Estimates from a network trained on simulations for known or invented materials (not calculations)

Q: What does ML-r²SCAN+rVV10 give for orthorhombic CdH2SCl2 [#36]?
A: The bulk modulus is 19.3 GPa.

Task: estimate the ML-DFT-r2SCAN result for double perovskite Sr2CdTeO6.
Answer: bulk modulus 128 GPa